Estimates from a network trained on simulations for possibly hypothetical materials

| formula | symmetry | method | effective mass of electrons [m_0] |
|---|---|---|---|
| orthorhombic hafnium pyroarsenate | Pnnm, #58 | ML-r2SCAN | 0.56 |
| trigonal In$_2$WN$_4$ | P3$_1$, #144 | ML-r2SCAN | 0.53 |
| WTe3O12 | P-1 | ML-r2SCAN | 0.63 |
| trigonal K$_6$NiCl$_8$ | P3, #143 | ML-r2SCAN+U | 36 |
| Sr6Cr2RuO12 | P-1 | ML-r2SCAN | 5.4 |
| CuIn5Al4F30 | P-1 | ML-r2SCAN+rVV10 | 10.6 |
| tetragonal CsLaS$_2$ | I4$_1$md, #109 | ML-r2SCAN+rVV10 | 0.60 |
| tetragonal GeAl$_2$O$_4$ | P4$_2$/mbc, #135 | ML-r2SCAN+U | 0.79 |
| monoclinic Ca$_2$Ta$_2$CrAs$_2$O$_{11}$ | P2$_1$/c, #14 | ML-r2SCAN+U | 3.5 |
| Sr7CaMn5Ti3O24 | Cm | ML-r2SCAN+U | 0.51 |
| orthorhombic silver hexafluorotitanate | Pmmm, #47 | ML-r2SCAN | 7.1 |
| tetragonal Zr$_2$N$_2$Po | I4$_1$/a, #88 | ML-r2SCAN | 0.72 |
| Y2Ge3N4 | P-421m | ML-r2SCAN | 0.57 |
| (H3O)SbF6 | I213 | ML-r2SCAN+rVV10 | 0.78 |
| RbNaTe2H2O6 | P-1 | ML-r2SCAN | 1.54 |
| triclinic C$_{12}$H$_{15}$Ta$_3$O$_4$ | P1, #1 | ML-r2SCAN+rVV10 | 6.8 |
| triclinic La$_4$Zr$_3$Ti$_7$Si$_2$O$_{30}$ | P$\bar{1}$, #2 | ML-r2SCAN | 3.2 |
| cubic Sn$_2$TeO$_3$ | I2$_1$3, #199 | ML-r2SCAN+rVV10 | 0.40 |
| monoclinic Li$_2$Si$_2$SnGe$_4$B$_{12}$ | P2$_1$/c, #14 | ML-r2SCAN+rVV10 | 0.49 |
| hexagonal BaPbTi$_2$O$_6$ | P6$_3$mc, #186 | ML-r2SCAN | 1.76 |
| monoclinic CuMnRhO$_6$ | C2/c, #15 | ML-r2SCAN+U | 2.60 |
| monoclinic Cd$_3$LaV$_4$O$_{12}$ | Pm, #6 | ML-r2SCAN+U | 2.09 |
| trigonal ZrVCl$_6$ | P$\bar{3}$1m, #162 | ML-r2SCAN+rVV10 | 3.7 |
| hexagonal Mg$_2$ZnSi$_3$As$_6$ | P6$_3$mc, #186 | ML-r2SCAN+rVV10 | 0.252 |
| KPBr6 | C2/m | ML-r2SCAN+rVV10 | 0.59 |
| Mg2Al2S5 | P-3m1 | ML-r2SCAN+rVV10 | 0.46 |
| monoclinic C$_2$H$_6$KNO$_4$S$_2$ | P2$_1$/c, #14 | ML-r2SCAN+rVV10 | 0.75 |
| monoclinic C$_5$H$_{12}$ClNO | P2$_1$/c, #14 | ML-r2SCAN+rVV10 | 1.87 |
| tetragonal BaMgS$_2$ | I$\bar{4}$2d, #122 | ML-HSE06 with spin-orbit coupling where it matters, over all directions | 0.54 |
| I21H15BrO8 | P1 | ML-r2SCAN+rVV10 | 4.3 |
| orthorhombic RaCd(SeO$_3$)$_2$ | Pnma, #62 | ML-r2SCAN | 1.53 |
| monoclinic Li$_3$Np$_2$Sn$_4$F$_{27}$ | C2/c, #15 | ML-r2SCAN | 23.3 |